Q: What does ML-r2SCAN+rVV10 give for GaNaBr3 (space group P21/m)?
A: The CBM effective mass is 1.29 m₀.

Task: estimate the ML-r2SCAN+rVV10 result for Cs2SiTeS2 (space group C2/m).
Answer: CBM effective mass 1.28 m₀

Task: estimate the ML-DFT-r2SCAN result for AlCuGeS4 (space group I-4).
Answer: CBM effective mass 0.80 m₀

Task: estimate the ML-DFT-r2SCAN result for MnCaRb2Cl6 (space group P-3m1).
Answer: CBM effective mass 8.5 m₀

Task: estimate the ML-r2SCAN+rVV10 result for PdNbK4Se2S4 (space group P2221).
Answer: CBM effective mass 3.4 m₀

Q: What does ML-r2SCAN+rVV10 give for SnNpNa2Cl8 (space group P-1)?
A: The CBM effective mass is 20.8 m₀.

Q: What does ML-r2SCAN+U+rVV10 give for C3H11MnNO8V2 (space group P-1)?
A: The CBM effective mass is 14.8 m₀.

Q: What does ML-DFT-r2SCAN give for ZnBa3Cl4F4 (space group P4mm)?
A: The CBM effective mass is 0.58 m₀.